Within ML-r2SCAN with HSE06 band edges, InGaP2(110) covered by NbIr (remark: this method failed a lab check) is found to have a barrier height Φ_Bn of 0.74 eV.

F-terminated diamond(100) covered by CuGa2 was studied in ML-r2SCAN with HSE06 band edges (remark: this method failed a lab check), where its barrier height Φ_Bn equals 1.42 eV.

AlGaN2(000-1) covered by ScGa3 was studied in ML-r2SCAN with HSE06 band edges (remark: this method failed a lab check), where its barrier height Φ_Bn equals 1.86 eV.

Si(110) covered by FeCo2Si was studied in ML-r2SCAN with HSE06 band edges (remark: this method failed a lab check), where its barrier height Φ_Bn equals 0.49 eV.

Within ML-r2SCAN with HSE06 band edges, CaMg2 on AlGaN2(000-1) (remark: this method failed a lab check) is found to have a barrier height Φ_Bn of 1.80 eV.

Si(100) covered by MgY was studied in ML-r2SCAN with HSE06 band edges (remark: this method failed a lab check), where its barrier height Φ_Bn equals 0.09 eV.

Within ML-r2SCAN with HSE06 band edges, Nb4N5 on diamond(110) (remark: this method failed a lab check) is found to have a barrier height Φ_Bn of 4.21 eV.

AlN(0001) covered by Ti3Ga was studied in ML-r2SCAN with HSE06 band edges (remark: this method failed a lab check), where its barrier height Φ_Bn equals 2.80 eV.